# Machine-learning estimates

[ML-r2SCAN+rVV10] AuNSeBr3 [P21/c]: CBM effective mass = 1.9 mₑ
[ML-DFT (r2SCAN)] BaAl3S4F9 [Cmc21]: CBM effective mass = 2.2 mₑ
[ML-DFT (r2SCAN)] Mg4SnSi [P4/mmm]: CBM effective mass = 0.25 mₑ
[ML-r2SCAN+U] BiCuO3 [P-1]: CBM effective mass = 1.8 mₑ
[ML-r2SCAN+rVV10] Ag2SBr8 [P-1]: CBM effective mass = 0.9 mₑ
[ML-DFT (r2SCAN)] Sr3SnGe2Ir3O18 [P-31c]: CBM effective mass = 6 mₑ
[ML-DFT (r2SCAN)] LaSc2N3 [Immm]: CBM effective mass = 0.3 mₑ
[ML-r2SCAN+rVV10] CdIn31P31Te [R3m]: CBM effective mass = 0.09 mₑ
[ML-r2SCAN+rVV10] Y10Bi2H12O11 [P63/mmc]: CBM effective mass = 1.0 mₑ
[ML-DFT (r2SCAN)] Ca2I2Te [I4/mmm]: CBM effective mass = 0.6 mₑ
[ML-r2SCAN+rVV10] C11H9N3O4 [P321]: CBM effective mass = 7 mₑ
[ML-DFT (r2SCAN)] As2NpO6 [Pnnm]: CBM effective mass = 13 mₑ
[ML-DFT (r2SCAN)] KTl2YF6 [Fm-3m]: CBM effective mass = 0.6 mₑ
[ML-DFT (r2SCAN)] AsZn4O12 [C2/c]: CBM effective mass = 12 mₑ
[ML-DFT (r2SCAN)] Mg2MnF6 [P42/mnm]: CBM effective mass = 0.6 mₑ
[ML-r2SCAN+rVV10] C6N3S2F8 [P-1]: CBM effective mass = 6 mₑ